Surrogate-model predictions

According to ML-HSE06, a manganese interstitial beside manganese replacing a silicon atom in diamond cubic Si (Fd-3m) has a binding energy with pair and constituents neutral of 1.49 eV. At the ML-predicted HSE06 level, a nearest-neighbor pair of zinc substituting for aluminum and tantalum at an aluminum site in wurtzite AlN shows a stabilization energy of the pair in Ta_Al(+1) + Zn_Al(-1) → Ta_Al–Zn_Al(0) of 0.7 eV. At the ML-estimated HSE06 level, the nearest-neighbour configuration of interstitial Cl and one Cl atom in place of a host C atom in 4H-SiC (remark: shallow levels aren't counted) shows a ε(0/-1) measured down from the conduction band edge of 0.17 eV. At the ML-predicted HSE06 level, the 1NN complex of interstitial Li with Fe substituting for Al in α-Al2O3 shows a binding energy for Fe_Al(0) + Li_i(+1) → Fe_Al–Li_i(+1) of 0.12 eV.